# Learned estimates of DFT results for known or invented materials

- lithium barium rhodium fluoride (LiBaRhF₆) (P312, no. 149): ML-r2SCAN shifted to the HSE06 gap static refractive index n(0) 1.530
- CrMgP₂O₇ (P2₁/c, no. 14): ML-r2SCAN+U shifted to the HSE06 gap static refractive index n(0) 1.63
- NaSbOS (P2₁, no. 4): ML-r2SCAN shifted to the HSE06 gap static refractive index n(0) 2.23
- KLa12Sn2MoO24 (R-3): ML-r2SCAN shifted to the HSE06 gap static refractive index n(0) 2.00
- PRuF₆ (R-3, no. 148): ML-r2SCAN shifted to the HSE06 gap static refractive index n(0) 1.64
- C₁₄H₁₄N₂O₄Li (P-1, no. 2): ML-r2SCAN+rVV10 shifted to the HSE06 gap static refractive index n(0) 1.74
- strontium indium fluoride (SrIn₂F₁₁) (I4/mcm, no. 140): ML-r2SCAN shifted to the HSE06 gap static refractive index n(0) 1.546
- SiPCl (R-3m, no. 166): ML-r2SCAN+rVV10 shifted to the HSE06 gap static refractive index n(0) 2.33
- bismuth platinum oxide (Bi₂PtO₄) (P-1, no. 2): ML-r2SCAN shifted to the HSE06 gap static refractive index n(0) 2.62
- rubidium copper fluoride (RbCuF₄) (C2/c, no. 15): ML-r2SCAN+rVV10 shifted to the HSE06 gap static refractive index n(0) 1.63
- Ba₃GeSe₄ (Pmm2, no. 25): ML-r2SCAN+rVV10 shifted to the HSE06 gap static refractive index n(0) 2.52
- Co₃OF₅ (Amm2, no. 38): ML-r2SCAN+U shifted to the HSE06 gap static refractive index n(0) 1.80
- iron scandium chromium fluoride (FeScCrF₆) (C2, no. 5): ML-r2SCAN+U shifted to the HSE06 gap static refractive index n(0) 1.553
- potassium indium iodide (KInI₄) (I-4, no. 82): ML-r2SCAN shifted to the HSE06 gap+SOC static refractive index n(0) 1.96
- bismuth magnesium lead oxide (BiMg₂PbO₆) (R3, no. 146): ML-r2SCAN+U shifted to the HSE06 gap static refractive index n(0) 2.43
- cobalt platinum gallium oxide (CoPtGa₂O₆) (Pnnm, no. 58): ML-r2SCAN shifted to the HSE06 gap static refractive index n(0) 2.20
- ULiO₃F (Pnma, no. 62): ML-r2SCAN shifted to the HSE06 gap static refractive index n(0) 1.90
- Na2LaYMg4F16 (I422): ML-r2SCAN shifted to the HSE06 gap static refractive index n(0) 1.429
- Al₂BeCa₂Si₃N₁₃ (P2₁/m, no. 11): ML-r2SCAN+U shifted to the HSE06 gap static refractive index n(0) 2.19
- neodymium bromide (NdBr₂) (R3m, no. 160): ML-r2SCAN+rVV10 shifted to the HSE06 gap static refractive index n(0) 2.50
- cesium copper tantalum selenide (CsCu₂TaSe₄) (Ama2, no. 40): ML-r2SCAN+rVV10 shifted to the HSE06 gap static refractive index n(0) 2.42
- lithium copper magnesium oxide (Li₂CuMgO₄) (C2/c, no. 15): ML-r2SCAN+U shifted to the HSE06 gap static refractive index n(0) 2.53
- CoC2O4·4H2O (P-1): ML-r2SCAN+U shifted to the HSE06 gap static refractive index n(0) 1.594